Output of a DFT surrogate for known or invented materials

compound & symmetry & method & unscreened Drude plasma frequency ħω_p [eV] \\
\hline
Pt9Sn2Sb & P4/mmm & ML-DFT (r2SCAN) & 2.49 \\
Ta6W5Bi2 & I4/mmm & ML-DFT (r2SCAN) & 3.53 \\